Neural-network predictions for real and hypothetical materials.

## WMoSe₂S₂ (P6̄m2), Cl atom occupying a S lattice site, optimal growth conditions for forming the defect
ML-r2SCAN+rVV10 with HSE06 band edges results
remark: further charges may be stable
defect formation energy ΔHD,q (q = +1, EF = EV): 0.38 eV

## Mg₄ZnTe₅ (R3m), antisite Te on the Zn sublattice, optimal growth conditions for forming the defect
ML-r2SCAN+rVV10 with HSE06 band edges results
remark: further charges may be stable
defect formation energy ΔHD,q (q = +1, EF = EV): 0.71 eV

## K2AuP (Cmcm), Ba on Au's site, in the growth that favours it most
ML-r2SCAN+rVV10 with HSE06 band edges results
remark: further charges may be stable
defect formation energy ΔHD,q (q = +1, EF = EV): 1.03 eV

## BaLaAuTeSe2 (Cmcm), F on Te's site, in the growth that favours it most
ML-r2SCAN+rVV10 with HSE06 band edges results
remark: further charges may be stable
defect formation energy ΔHD,q (q = +1, EF = EV): 1.24 eV